{"formula": "BaSnF6", "sg": "R-3m", "xc": "ML-r²SCAN+rVV10", "effective mass of electrons [m_e]": 0.63}
{"formula": "Ba5Fe3Se2O15", "sg": "C2/m, no. 12", "xc": "ML-r²SCAN+U", "effective mass of electrons [m_e]": 0.96}
{"formula": "BaMnCr3Cu3O14", "sg": "P-1, no. 2", "xc": "ML-r²SCAN+U", "effective mass of electrons [m_e]": 8.5}
{"formula": "CsHfS3", "sg": "C2/c, no. 15", "xc": "ML-r²SCAN+rVV10", "effective mass of electrons [m_e]": 1.37}
{"formula": "NaYMg30O32", "sg": "P4/mmm", "xc": "ML-r2SCAN", "effective mass of electrons [m_e]": 0.39}
{"formula": "SrTi8O16", "sg": "P-1, no. 2", "xc": "ML-r²SCAN+U", "effective mass of electrons [m_e]": 9.0}
{"formula": "Rb2Li2TlSnCl7", "sg": "P2_1/c, no. 14", "xc": "ML-r²SCAN+rVV10", "effective mass of electrons [m_e]": 1.23}
{"formula": "Al2GeSiS6", "sg": "Cc", "xc": "ML-r²SCAN+rVV10", "effective mass of electrons [m_e]": 1.06}
{"formula": "CaOS2", "sg": "P2_1/m, no. 11", "case": "carriers: electrons", "xc": "ML-HSE06 with spin-orbit coupling where it matters, over all directions", "effective mass of electrons [m_e]": 0.55}
{"formula": "CaYAl3O7", "sg": "Cmm2, no. 35", "xc": "ML-r2SCAN", "effective mass of electrons [m_e]": 0.48}
{"formula": "BaSrCaZnO4", "sg": "Pm, no. 6", "xc": "ML-r2SCAN", "effective mass of electrons [m_e]": 0.51}
{"formula": "C7H6FPO4", "sg": "C2/c, no. 15", "xc": "ML-r²SCAN+rVV10", "effective mass of electrons [m_e]": 5.4}
{"formula": "Li4Ta2CrFe3O13", "sg": "C2", "xc": "ML-r²SCAN+U", "effective mass of electrons [m_e]": 9.3}
{"formula": "ordered In0.5Al0.5Br2", "sg": "P2/c, no. 13", "xc": "ML-r²SCAN+rVV10", "effective mass of electrons [m_e]": 0.96}
{"formula": "TlZn17Si3Ag7S28", "sg": "P3", "xc": "ML-HSE06 with spin-orbit coupling where it matters, over all directions", "effective mass of electrons [m_e]": 0.29}
{"formula": "Rb3SeF", "sg": "Pm-3m, no. 221", "xc": "ML-r²SCAN+rVV10", "effective mass of electrons [m_e]": 0.32}
{"formula": "Ac3LiSiSe7", "sg": "P2_1/c, no. 14", "xc": "ML-r²SCAN+rVV10, without spin-orbit coupling, over all directions", "effective mass of electrons [m_e]": 0.97}
{"formula": "FrRb2TaTe4", "sg": "P-1, no. 2", "xc": "ML-r²SCAN+rVV10", "effective mass of electrons [m_e]": 1.64}
{"formula": "Cs2RbPuO4", "sg": "R3m", "xc": "ML-r²SCAN+rVV10", "effective mass of electrons [m_e]": 14.6}
{"formula": "Zr5Sn2O13", "sg": "Immm, no. 71", "xc": "ML-HSE06 with spin-orbit coupling where it matters, over all directions", "effective mass of electrons [m_e]": 1.18}
{"formula": "Na3In(PO4)2", "sg": "P2_1/c, no. 14", "xc": "ML-r2SCAN", "effective mass of electrons [m_e]": 0.53}
{"formula": "BaTcO3", "sg": "Pm-3m", "xc": "ML-r2SCAN", "effective mass of electrons [m_e]": 0.93}
{"formula": "ScSi3N5", "sg": "R3", "xc": "ML-r2SCAN", "effective mass of electrons [m_e]": 3.6}
{"formula": "MgIn2SiP4", "sg": "I-4, no. 82", "xc": "ML-r²SCAN+rVV10", "effective mass of electrons [m_e]": 0.35}